Read every value below as a machine-learned estimate of what the stated method would give, not as a calculation or measurement. Some random noise has been added.

Estimated r2SCAN+rVV10 predicts the interfacial work of separation (both surfaces relaxed, impurity retained by the one that binds it more strongly) for an overlayer of Cu(001) on molybdenum disilicide-type MoSi2(001) with 1/2 ML of Cl at the buried interface (remark: this method has passed no lab check, and failed one on pairs that react) to be 0.58 J/m².
With estimated r2SCAN, the relaxed work of separation for the K(110)/N-ended Ta2N(0001) (ε-Fe2N structure) interface after the addition of a sheet density of 5.0e14 O atoms per cm² (remark: not checked against measurements) is about 1.3 J/m2.
The estimated r2SCAN result for the film-substrate work of separation (including relaxation, with the impurity remaining on the surface where it is more stable) of the interface between CuZn(110) and Ni2Si(210) (Co2Si structure) containing 0.55 ML of F (remark: not checked against measurements) is about 0.7 J/m².
For MoO2(010) (tugarinovite structure) covered first with H at a coverage of 0.60 ML and then with Au(001) (remark: not checked against measurements), estimated r2SCAN gives the relaxed work of separation (cost per unit area of detaching the film, with the impurity on the more favourable face) as 0.0 J/m2.
For a system consisting of an overlayer of Pb(001) on Sn-ended Zr2SnC(0001) (211 MAX structure) with F impurities at 8.7e14 cm⁻² at the buried interface (remark: not checked against measurements), the estimated r2SCAN work of separation (relaxed separated slabs minus the joined interface, per unit area, with the impurity on its preferred side) is 0.6 J/m2.
If estimated r2SCAN is used for a film of Rh(111) on LiF(110) (rock salt structure) with 12.8 C atoms per square nanometre at the interface (remark: not checked against measurements), the resulting work of separation (relaxed separated slabs minus the joined interface, per unit area, with the impurity on its preferred side) is 0.3 J/m2.
Question: For an overlayer of Ca(001) on β-gallia-type Ga2O3(100) with Cl at 1/3 monolayer coverage at the buried interface (remark: this method failed a lab check: a work of adhesion's change between two substrates), what is the film-substrate work of separation (including relaxation, with the impurity remaining on the surface where it is more stable) in estimated r2SCAN+rVV10? Answer: 1.5 J/m2.
Within the estimated r2SCAN approximation, the relaxed work of adhesion for the Pb(111)/MgO(110) (rock salt structure) stack with H at a dose of 1.2e15 cm^-2 between the layers (remark: not checked against measurements) takes the value about 0.32 J/m2.
With estimated r2SCAN+rVV10, the relaxed separation energy per unit area for RuAl(110) on VC(110) (rock salt structure) with 11.0 S atoms per square nanometre where the two meet (remark: this method has passed no lab check, and failed one on pairs that react) is 1.45 J/m2.
For the Co(0001)-on-Mo2C(101) (ζ-Fe2N structure) interface carrying 0.17 ML of O (remark: this method has passed no lab check, and failed one on pairs that react), estimated r2SCAN+rVV10 gives the relaxed separation work (lower of the values for leaving the impurity on the film or on the substrate) as 3.1 J/m2.
Checked the estimated r2SCAN separation energy per unit area (after relaxation, impurity kept on the side that minimizes the energy) for orthorhombic perovskite-type YAlO3(010) covered first with a sheet density of 1.1e15 S atoms per cm² and then with W(110) (remark: not checked against measurements) and got 0.3 J/m².
Q: What is the estimated r2SCAN relaxed separation work for a film of Re(0001) on VB(111) (CrB structure) with C at 0.69 monolayer coverage at the interface (remark: not checked against measurements)? A: 4.0 J/m2.
For the relaxed work of separation (cost per unit area of detaching the film, with the impurity on the more favourable face) for an overlayer of Cd(0001) on lithium niobate-type LiTaO3(11-20) with Cr at a dose of 1.1e15 cm^-2 at the buried interface (remark: this method failed a lab check: a work of adhesion's change between two substrates), the estimated r2SCAN+rVV10 value is 1.06 J/m².
Applied to Nb(110) on ZrO2(100) (polar orthorhombic hafnia structure) with 2.6 atoms of Mn per square nanometre where the two meet (remark: not checked against measurements), estimated r2SCAN gives the relaxed work of separation (impurity left on the energetically preferred surface) as 2.0 J/m².
Property: relaxed film-substrate work of separation; system: the Mo(110)/matlockite-type LaOCl(001) interface with C impurities at 5.9e14 cm⁻² (remark: this method failed a lab check: a work of adhesion's change between two substrates); estimated r2SCAN+rVV10 value: 0.63 J/m2.
[estimated r2SCAN+rVV10] The relaxed work of adhesion for ThO2(110) (fluorite structure) covered first with an amount of B equivalent to 1/2 ML and then with TiN(001) (remark: this method failed a lab check: a work of adhesion's change between two substrates) is 1.20 J/m2.
The relaxed film-substrate work of separation obtained with estimated r2SCAN for CuAu(101) on Si-ended X1 oxyorthosilicate-type La2SiO5(010) with 3.2 atoms/nm² of Zr where the two meet (remark: not checked against measurements) is 1.2 J/m².
For the work of separation of an interface holding 9.2e14 atoms/cm² of F between Sn(100) and rock salt-type TaC(001) (remark: this method has passed no lab check, and failed one on pairs that react), estimated r2SCAN+rVV10 yields 0.8 J/m².
